Surrogate-model predictions

ML-predicted HSE06 predicts that La on Ga's site next to Mo on Ga's site in β-Ga2O3 (remark: shallow levels aren't counted) has a +1/0 transition level relative to the CBM (downward) of 1.02 eV.
surrogate HSE06 predicts that a niobium atom occupying a hafnium site next to titanium substituting for hafnium in monoclinic HfO2 [P21/c] (remark: shallow levels aren't counted) has a distance of the -2/-3 level below the conduction band of 0.2 eV.